# A fitted model's guesses for real and hypothetical materials

[ML-r2SCAN with HSE06's shift] amorphous W76Zr11P8Y5 oxide (remark: a learned potential made the glass; this method failed a lab check): estimated Tauc optical gap = 4.1 eV
[an ML model of the study of a defect (r2SCAN+rVV10, against HSE06's band edges)] Bi4As2Se3 in P-3m1, Ge in an interstitial position (Ge(i)) (remark: further charges may be stable): ΔHf of the defect at EF = E_VBM + Eg/2 in its most favorable growth limit = 0.3 eV
[ML-hybrid DFT (HSE06)] Tl3K9SiTe3F10 in R32: estimated Eg = 2.7 eV
[ML-r2SCAN+rVV10 with HSE06 band edges] I-42d ZnSiAs2(110) on Fdd2 Au2O3(010): valence band discontinuity ΔEv (positive if higher in ZnSiAs2) = 1.0 eV
[ML-hybrid DFT (HSE06)] Fr2NaErSiCl10 in Pmma, No. 51, holmium substituting for sodium (remark: further charges may be stable; 4f levels left out): donor level (+1/0) above Ev = 4.5 eV
[ML-DFT-PBEsol] In4GeAs2Te in I-42m, (211) slab: specific surface energy = 0.6 J/m²
[ML-r2SCAN+rVV10] film of MgB2(0001) on V2AlC(0001) (remark: this method failed a lab check): work of separation (WoS) = 6.8 J/m²
[ML-r2SCAN+U] Ba4CrCo3Mo3O21 in P-1: CBM effective mass = 31 m_e
[ML-r2SCAN+rVV10] Ca6Sc3Al18Ga3Pd10 in Cm: free-carrier plasma frequency = 3.4 eV
[ML-r2SCAN+rVV10] amorphous gallium-tellurium-sulfur (35 at.% Ga, 24 at.% Te and 41 at.% S) (remark: a learned potential made the glass): mass per unit volume = 4.2 g/cm3
[an ML model of the study of a defect (r2SCAN, against HSE06's band edges)] ordered Ge0.75Si0.25 in P-4m2, H in an interstitial position (H(i)) (remark: further charges may be stable): ΔHf of the defect at EF = E_VBM + Eg/2 in its most favorable growth limit = 2.1 eV
[ML-DFT-PBEsol] Mn4N3 in P4/mmm: incompressibility = 235 GPa
[ML-DFT (r2SCAN)] Na2MnSe3 in C2/m: hole effective mass mh* = 1.2 m_e
[ML-DFT (r2SCAN)] Ca3Fe3Si4Ge4 in Cmme: mean linear CTE at room temperature = 13 10⁻⁶/K
[ML-DFT (r2SCAN)] In7FeO12 in C2/c: high-frequency dielectric constant ε∞ = 4.6
[ML-r2SCAN+rVV10 with HSE06 band edges] Pnma LaInO3(001) on Cmce LaOS(201): valence band discontinuity ΔEv (positive if higher in LaInO3) = -1.9 eV